- InZnNaF6 (P42nm, tetragonal): ML-HSE06 estimated band gap 6.36 eV
- Ta2FeTe6 (P-1, triclinic): ML-HSE06 estimated band gap 0.00 eV